Surrogate-model predictions

Pt(001)–MoO$_{3}$(100) interface | ML-predicted r2SCAN+rVV10 (remark: this method failed a lab check: a work of adhesion's change between two substrates) | work of separation: 0.81 J/m²
Be(0001)–Si$_{2}$N$_{2}$O(010) interface | ML-predicted r2SCAN+rVV10 (remark: this method failed its lab check) | work of separation: 1.88 J/m²
BaPbO$_{3}$(001)/NiFe$_{2}$O$_{4}$(100) [spinel (110)] interface | ML-predicted r2SCAN+rVV10 | work of separation: 2.64 J/m²
InGaSb$_{2}$(100) [zincblende (110)]/SiC(110) [F-43m] interface | ML-predicted r2SCAN+rVV10 | work of separation: 1.75 J/m²
I-42d AgAlS2(101) on Fm-3m CaF2(110) | ML-predicted r2SCAN+rVV10 | work of separation: 0.73 J/m²
Nb$_{2}$Se(001)/rhombohedral InSe(0001) interface | ML-predicted r2SCAN+rVV10 (remark: this method failed a lab check: work of separation) | work of separation: 0.45 J/m²
Co$_{2}$AlSi$_{2}$(0001)/ThRh$_{3}$(111) interface | ML-predicted r2SCAN+rVV10 | work of separation: 3.73 J/m²
Cs(110)/LiZnN(110) interface | ML-predicted r2SCAN+rVV10 (remark: this method failed a lab check: work of separation) | work of separation: 0.44 J/m²
Fm-3m Au(111) on F-43m CuI(100) | ML-predicted r2SCAN+rVV10 (remark: this method failed a lab check: work of separation) | work of separation: 0.78 J/m²
Ir$_{3}$Si(001)/TiB$_{2}$(0001) interface | ML-predicted r2SCAN+rVV10 | work of separation: 7.2 J/m²
Pd$_{2}$Si(11-21)/Nb$_{5}$Si$_{3}$(110) interface | ML-predicted r2SCAN+rVV10 | work of separation: 3.69 J/m²
Nb$_{2}$AlC(0001)/trigonal SiO$_{2}$(10-10) interface | ML-predicted r2SCAN+rVV10 (remark: this method failed a lab check: work of separation) | work of separation: 3.46 J/m²
Pm-3m ErMg(111) on P63/mmc V2GaC(0001) | ML-predicted r2SCAN+rVV10 | work of separation: 3.22 J/m²
Be(0001)–diamond-type C(111) interface | ML-predicted r2SCAN+rVV10 (remark: this method failed its lab check) | work of separation: 0.95 J/m²
ZrTe(10-11)/Li(100) interface | ML-predicted r2SCAN+rVV10 | work of separation: 1.46 J/m²
Cmce CoGe2(110) on F-43m GaSb(110) | ML-predicted r2SCAN+rVV10 (remark: this method failed a lab check: work of separation) | work of separation: 1.4 J/m²
PbTe(100)/Mg$_{3}$NF$_{3}$(100) interface | ML-predicted r2SCAN+rVV10 | work of separation: 0.43 J/m²
Ca(001)–WSi$_{2}$(110) interface | ML-predicted r2SCAN+rVV10 (remark: this method has passed no lab check, and failed one on pairs that react) | work of separation: 2.13 J/m²
SrPd$_{5}$(10-10)/Ru(0001) interface | ML-predicted r2SCAN+rVV10 | work of separation: 3.66 J/m²
Tm(10-10)/BaGeO$_{3}$(001) interface | ML-predicted r2SCAN+rVV10 (remark: this method failed a lab check: work of separation) | work of separation: 1.62 J/m²
Ra(110)/NbB(001) interface | ML-predicted r2SCAN+rVV10 | work of separation: 1.56 J/m²
Ag(110)/NaScO$_{2}$(10-14) interface | ML-predicted r2SCAN+rVV10 (remark: this method failed a lab check: work of separation) | work of separation: 0.64 J/m²
LaTe(100)/Co$_{2}$MnSn(100) interface | ML-predicted r2SCAN+rVV10 | work of separation: 2.27 J/m²
TiAlN$_{2}$(001) [rock salt (100)]/YPtSb(100) interface | ML-predicted r2SCAN+rVV10 (remark: this method failed a lab check: work of separation) | work of separation: 1.76 J/m²
P63/mmc Ho(0001) on P-3m1 SrMg2N2(0001) | ML-predicted r2SCAN+rVV10 (remark: this method failed a lab check: work of separation) | work of separation: 1.9 J/m²
Fe(111)/Ag$_{3}$Sn(100) interface | ML-predicted r2SCAN+rVV10 | work of separation: 2.59 J/m²
FeNi$_{3}$(100)/Hf$_{3}$Si$_{2}$(110) interface | ML-predicted r2SCAN+rVV10 | work of separation: 4.4 J/m²
Pm-3m BaMoO3(100) on Pm-3m SrTl(111) | ML-predicted r2SCAN+rVV10 | work of separation: 2.02 J/m²
TiW(100) [bcc (100)]/ZnTe(100) interface | ML-predicted r2SCAN+rVV10 (remark: this method failed a lab check: work of separation) | work of separation: 2.17 J/m²
Fe(110)–Sr-terminated SrZrO$_{3}$(101) interface | ML-predicted r2SCAN+rVV10 (remark: this method failed a lab check: a work of adhesion's change between two substrates) | work of separation: 1.14 J/m²
Ta$_{2}$C(10-10)/V$_{5}$Si$_{3}$(100) interface | ML-predicted r2SCAN+rVV10 | work of separation: 5.6 J/m²
TiO$_{2}$(100) [P4$_{2}$/mnm]/BaBiO$_{3}$(111) interface | ML-predicted r2SCAN+rVV10 | work of separation: 1.45 J/m²